# Estimates from a network trained on simulations (not simulated directly)

At the ML-r2SCAN+rVV10 level, the Os(0001)/Ta-terminated tungsten carbide-type TaN(10−12) interface (remark: this method failed a lab check) shows a separation work of 5.02 J m⁻².